# Surrogate-model predictions (not calculations)

With ML-r²SCAN, we obtain for orthorhombic CdRbCsSiS4 in Pca21 an estimated Eg (direct) of 3.25 eV. With ML-r²SCAN, we obtain for Li2NpPaCdNO7 in P-1 an estimated Eg (direct) of 1.22 eV. Calculations on monoclinic NiGa2O6Se in C2/m with ML-HSE yield an estimated Eg (direct) of 4.44 eV. Calculations on orthorhombic WYBaNaO6 in Pnnn with ML-HSE yield an estimated Eg (direct) of 4.17 eV. Calculations on triclinic C22H28K2O14 in P-1 with ML-HSE yield an estimated Eg (direct) of 3.99 eV. Calculations on rhombohedral MgCeBa3S6 in R-3c with ML-r2SCAN+rVV10 yield an estimated Eg (direct) of 1.30 eV. Calculations on Be2SeS in P-4m2 with ML-r2SCAN+rVV10 yield an estimated Eg (direct) of 3.16 eV. Calculations on Fr2SeF4Cl2 in I4/mmm with ML-HSE yield an estimated Eg (direct) of 4.25 eV. With ML-HSE06+D3, we obtain for PGeSe in Pca21 an estimated Eg (direct) of 2.24 eV. Calculations on orthorhombic HfLi2Se2S in Immm with ML-HSE yield an estimated Eg (direct) of 1.77 eV. With ML-r²SCAN, we obtain for tetragonal GaAgGeSe4 in I-4 an estimated Eg (direct) of 1.70 eV. Calculations on A-type Dy2O3 with ML-r²SCAN (remark: 4f levels left out) yield an estimated Eg (direct) of 5.12 eV. Calculations on rhombohedral Ti4In2Sr4O15 in R3 with ML-r²SCAN yield an estimated Eg (direct) of 3.25 eV. Calculations on triclinic Be4Mg2Si9O24 in P1 with ML-r²SCAN yield an estimated Eg (direct) of 5.70 eV. Calculations on triclinic WSc2Na2F14 in P1 with ML-r²SCAN yield an estimated Eg (direct) of 4.26 eV. Calculations on tetragonal Bi2LuS4I in P4/mmm with ML-r²SCAN yield an estimated Eg (direct) of 1.59 eV.